Task: estimate the ML-r2SCAN+rVV10 with HSE06 band edges result for an IrO2(110)/Sm2O2S(0001) stack (remark: this method failed a lab check; 4f levels left out).
Answer: Φ_Bn 2.67 eV

Task: estimate the ML-r2SCAN+rVV10 with HSE06 band edges result for Cmcm BaPd(010) on Fm-3m Na2S(111) (remark: this method failed a lab check).
Answer: Φ_Bn 0.20 eV

Task: estimate the ML-r2SCAN+rVV10 with HSE06 band edges result for Pm-3m HoMg(110) on Fm-3m KCl(100) (remark: this method failed a lab check; 4f levels left out).
Answer: Φ_Bn 0.96 eV

Q: What does ML-r2SCAN+rVV10 with HSE06 band edges give for a Mo2N(101)/Gd2Ti2O7(110) stack (remark: this method failed a lab check; 4f levels left out)?
A: The Φ_Bn is 0.63 eV.